- YAgZnIn (space group No. 216): ML-DFT-r2SCAN interband ε2 (2 eV) 27.9
- Li4BiCrO6 (space group No. 5): ML-r2SCAN+U shifted to the HSE06 gap birefringence at 589 nm 0.129
- La4Al3Sn (space group No. 44): ML-DFT-r2SCAN universal anisotropy index 0.85
- Mg5(BiO3)3F (space group No. 62): ML-DFT-r2SCAN elastic constant (C11) 140 GPa
- Ba2CoReO6 (space group No. 148): ML-r2SCAN+U absorption of a small sphere in water (400 to 700 nm) 2.74 μm²/μm³
- BaCo3Si (space group No. 129): ML-DFT-r2SCAN interband ε2 (2 eV) 15.4
- SrS(100) [Fm-3m]/Cu(111) [Fm-3m]: ML-r2SCAN+rVV10 shortest distance across 2.42 Å
- SbSc2PO8 (space group No. 65): ML-DFT-r2SCAN predicted least direct gap with spin-orbit coupling 2.97 eV
- NaTh4S8 (space group No. 216): ML-r2SCAN+rVV10 density 5.72 g/cm³
- TbCrS3 (space group No. 62), at 300 K: ML-DFT-r2SCAN four phonon percent of heat carrying phonons scattering 6.8
- CsGa3O2F6 (space group P-3m1): ML-r2SCAN shifted to the HSE06 gap refractive index at 589 nm (across c) 1.54
- BaTe2 (barium ditelluride) (space group No. 15): ML-r2SCAN+rVV10 shifted to the HSE06 gap refractive index at 589 nm 2.52
- HfMnAs2 (space group No. 164): ML-DFT-r2SCAN reflectance (550 nm) 45.2 %
- SrCrSnAs2 (space group No. 160): ML-DFT-r2SCAN reflectance (550 nm) 38.1 %
- LaMn4GaCoSi2Hg10 (space group I-4m2): ML-DFT-r2SCAN transverse sound speed 1.41 km/s
- DyCo2Si2 (space group No. 139): ML-DFT-r2SCAN states at Fermi level 0.415 per eV per atom
- Hf4NiAl (space group No. 97): ML-DFT-r2SCAN resistivity times mean free path along worst axis 22.5 ×10⁻¹⁶ Ω m²
- Lu2Sc3InSi2O13 (space group No. 8), at 300 K: ML-DFT-r2SCAN lattice thermal diffusivity 1.32 mm²/s
- BeAu2Se4 (space group No. 82): ML-r2SCAN+rVV10 shifted to the HSE06 gap refractive index at 589 nm (along c) 3.67
- Cu2Pt3O8 (space group No. 12): ML-DFT-r2SCAN Debye temperature 339 K
- Li4ScSbO6 (space group No. 5): ML-DFT-r2SCAN predicted least direct gap with spin-orbit coupling 4.67 eV
- Na(110) [Im-3m]/GaBO3(10-11) [R-3c]: ML-r2SCAN+rVV10 interface dipole -1.35 eV
- Sr3As3Mg8 (space group No. 71): ML-DFT-r2SCAN reflectance (550 nm) 43.7 %
- Ba2VF8 (space group No. 12): ML-r2SCAN+U shifted to the HSE06 gap onset of direct absorption at 1 per μm 5.20 eV